| formula | space group | case | theory | remark | result |
|---|---|---|---|---|---|
| SbSe3Si | R-3 | Sb_Si–Si_Sb double antisite, charge: 0 | ML-r2SCAN+rVV10 | - | antisite pair formation energy (nearby sites) 1.8 eV |
| Al2GeS | I-42d | Au on Al's site | ML-hybrid DFT (HSE06) | further charges may be stable | (-/0) thermodynamic transition level above the valence band edge 0.9 eV |